Crystal	Symmetry	Method	Remark	Result
TaPt2/O-terminated diamond (111) contact	-	ML-r2SCAN with HSE06 band edges	this method failed a lab check	electron barrier 3.48 eV
Al5Pd3	#166	ML-r²SCAN	-	shear modulus 58 GPa